* cubic Ru [Pm-3n], dilute Sn solute: ML-DFT-r2SCAN solution enthalpy referenced to the pure solute element 0.5 eV
* ScNi2/InGaP2(110) Schottky contact: ML-DFT-r2SCAN interfacial energy per unit area (γ_int) -0.2 J/m²
* monoclinic SnAlGeN3 [Cc]: ML-r²SCAN+rVV10 enthalpy of formation -0.5 eV atom⁻¹
* tetragonal Hg5Al2F12 [P42/nmc]: ML-DFT-r2SCAN average electron effective mass 0.8 m₀
* LaH2/Si(111) Schottky contact: ML-r²SCAN with HSE06 band edges (remark: this method failed a lab check) Schottky barrier to the conduction band 0.2 eV
* orthorhombic AlHO [Cmmm]: ML-DFT-HSE06 predicted electronic band gap 5.0 eV
* cubic AlAs [F-43m], antisite As on the Al sublattice, at the chemical potential limit most favorable to the defect: ML-r²SCAN with HSE06 band edges (remark: further charges may be stable) midgap formation energy 1.4 eV
* hexagonal ThIr5(0001)/trigonal Pr2O3(0001) stack: ML-r²SCAN+rVV10 (remark: this method failed a lab check) W_sep 1.8 J/m²
* PbSnO3/Ba0.5Pb0.5Zr0.75Ge0.25O3 heterostructure, pseudomorphic on BaZr0.75Sn0.25O3(001): an ML model of a dielectric-dependent hybrid + SOC (remark: this method failed a lab check) electron barrier from PbSnO3 into Ba0.5Pb0.5Zr0.75Ge0.25O3 1.6 eV
* orthorhombic Fe2Ga2SiGe6 [Cmmm]: ML-DFT-PBEsol predicted electronic band gap 0.0 eV
* triclinic C5H16CrAs2O4 [P-1]: ML-r²SCAN+rVV10 m_h 31 m₀
* Mg3NbO4 [I-43m]: ML-DFT-r2SCAN (remark: without LO-TO splitting) highest optical phonon frequency at Γ 628 cm^-1
* monoclinic CaSi7N10 [Pc], antisite N on the Si sublattice: ML-r²SCAN with HSE06 band edges (remark: further charges may be stable) (+1/0) donor level above the valence band 1.4 eV
* cubic Mn [Im-3m], dilute Ge solute: ML-DFT-r2SCAN solution enthalpy referenced to the pure solute element -0.5 eV
* orthorhombic Sn4Te3Se [Cmmm]: ML-DFT-HSE06 predicted electronic band gap 0.0 eV
* orthorhombic CaZnO2 [Pnma], Zn vacancy (V_Zn) diffusion, ion charge: 2, path: the easiest: ML-r²SCAN on a learned potential's paths activation energy for migration 1.2 eV
* KRbIr2F12 [P4/mbm], (101) surface, from the bulk band edges: ML-DFT-r2SCAN ionization potential 7.3 eV
* orthorhombic La2Rh2SrSi3 [Amm2]: ML-DFT-r2SCAN shear modulus G 38 GPa
* TiGa3/ZnO(000-1) Schottky contact: ML-r²SCAN with HSE06 band edges (remark: this method failed a lab check) Schottky barrier to the conduction band 0.0 eV
* monoclinic Cs2CaF8 [Cm]: ML-DFT-r2SCAN (remark: without LO-TO splitting) highest optical phonon frequency at Γ 582 cm^-1
* monoclinic CaFe5Tl3 [P21/m]: ML-DFT-r2SCAN shear modulus G 23 GPa
* Sb26Te42S32 glass: ML-r²SCAN+rVV10 (remark: a learned potential made the glass) modulus of elasticity 20 GPa
* Sn(SeO3)2 [P42/m], (100) surface: ML-r²SCAN+rVV10 ionization potential 8.0 eV
* amorphous Mo70P16B9Ti5 oxide: ML-r²SCAN+rVV10 (remark: a learned potential made the glass) E_form -2.3 eV atom⁻¹